Estimates from a network trained on simulations for possibly hypothetical materials

formula & functional & remark & work of separation [J/m²] \\
\hline
Pd (111)/GeO$_2$ (110) (rutile structure) interface & ML-r2SCAN+rVV10 & this method failed a lab check & 1.22 \\
CuPd (110)/PbO (001) (litharge structure) interface & ML-r2SCAN+rVV10 & this method failed a lab check & 1.07 \\
RuAl (110)/SnO$_2$ (101) (rutile structure) interface & ML-r2SCAN+rVV10 & this method failed a lab check & 2.58 \\
Zn (0001)/HfO$_2$ (110) (polar orthorhombic hafnia structure) interface & ML-r2SCAN+rVV10 & this method failed a lab check & 0.99 \\
Rh (111)/Ti-terminated Ti$_2$AlN (0001) (211 MAX structure) interface & ML-r2SCAN+rVV10 & this method failed a lab check & 6.41 \\
Au(001) on SrO(110) (rock salt structure) & ML-r2SCAN+rVV10 & this method failed a lab check & 1.29 \\
Hf (0001)/Y$_2$Si$_2$O$_7$ (111) (thortveitite structure) interface & ML-r2SCAN+rVV10 & this method failed a lab check & 1.80 \\
Mg (0001)/W$_2$B (101) (CuAl2 structure) interface & ML-r2SCAN+rVV10 & this method failed a lab check & 2.88 \\
La (001)/NaCl (110) (rock salt structure) interface & ML-r2SCAN+rVV10 & this method failed a lab check & 0.60 \\
Fe(110) on TaC(001) (rock salt structure) & ML-r2SCAN+rVV10 & this method failed a lab check & 3.42 \\
CuPd (110)/TiSi-terminated Ti$_5$Si$_3$ (10$\bar{1}$1) (Mn5Si3 structure) interface & ML-r2SCAN+rVV10 & this method failed a lab check & 3.81 \\
Mg (0001)/Sn-terminated Ti$_2$SnC (0001) (211 MAX structure) interface & ML-r2SCAN+rVV10 & this method failed a lab check & 1.62 \\
RuAl (110)/BaO-terminated BaZrO$_3$ (001) (cubic perovskite structure) interface & ML-r2SCAN+rVV10 & this method failed a lab check & 0.87 \\
Bi (0001)/Y-terminated YB$_2$ (0001) (aluminium diboride structure) interface & ML-r2SCAN+rVV10 & this method failed a lab check & 1.35 \\
Ru(0001) on WB(110) (α-MoB structure) & ML-r2SCAN+rVV10 & this method failed a lab check & 4.74 \\
Ni (001)/Ta$_3$N$_5$ (011) (pseudobrookite structure) interface & ML-r2SCAN+rVV10 & this method failed a lab check & 2.35 \\
Al$_3$Sc (111)/NiGe (011) (MnP structure) interface & ML-r2SCAN+rVV10 & this method failed a lab check & 2.26 \\
Pb (001)/TiSi (210) (FeB structure) interface & ML-r2SCAN+rVV10 & this method failed a lab check & 1.16 \\
TiAl (101)/ThO$_2$ (110) (fluorite structure) interface & ML-r2SCAN+rVV10 & this method failed a lab check & 1.37 \\
Au (111)/La-terminated La$_2$SiO$_5$ (010) (X1 oxyorthosilicate structure) interface & ML-r2SCAN+rVV10 & this method failed a lab check & 0.71 \\
La (001)/ZrO$_2$ (210) (polar orthorhombic hafnia structure) interface & ML-r2SCAN+rVV10 & this method failed a lab check & 1.73 \\
Pt (111)/TaSi$_2$ (0001) (C40 structure) interface & ML-r2SCAN+rVV10 & this method failed a lab check & 5.23 \\
Y (0001)/ScPO$_4$ (100) (zircon structure) interface & ML-r2SCAN+rVV10 & this method failed a lab check & 1.35 \\
Ni (111)/V-terminated V$_3$Si (001) (A15 structure) interface & ML-r2SCAN+rVV10 & this method failed a lab check & 4.57 \\